{"formula": "Sr₆Gd₃Al₈In₃Ag₆", "sg": "Fm-3m, no. 225", "xc": "ML-r2SCAN", "plasma frequency [eV]": 1.98}
{"formula": "a-Si₀.₄₇Ca₀.₄₄Ge₀.₀₉O₀.₁₁N₀.₉₇", "xc": "ML-r2SCAN with HSE06's shift", "remark": "a learned potential made the glass; this method failed a lab check", "estimated Tauc gap [eV]": 3.97}
{"formula": "GeAs2S", "sg": "P-3m1", "case": "Ge migration by the vacancy mechanism, path: the easiest", "xc": "ML-r2SCAN on a learned potential's paths", "migration barrier [eV]": 1.09}
{"formula": "Hf5Sc2Ta5N12", "sg": "P-4m2", "case": "(110) surface", "xc": "ML-r2SCAN", "work function [eV]": 2.72}
{"formula": "Mg₂CdPd₂SO₈", "sg": "P2/c, no. 13", "xc": "ML-r2SCAN", "electron effective mass [electron masses]": 1.64}
{"formula": "YGa₂Sb₃Te₆S₃", "sg": "R-3m, no. 166", "xc": "ML-r2SCAN+rVV10", "remark": "without LO-TO splitting", "highest zone-center phonon [cm⁻¹]": 312}
{"formula": "Ca3MoO6", "sg": "P21/c", "case": "(010) surface", "xc": "ML-r2SCAN", "surface energy [J/m²]": 1.03}
{"formula": "NaCu₂PSe₄(001)", "sg": "I-42m, no. 121", "xc": "ML-r2SCAN", "surface energy [J/m²]": 0.25}